ordered NaSi₀.₂Ge₀.₈S₂ (space group P1̄, no. 2) / ML-r2SCAN / bulk modulus B 24 GPa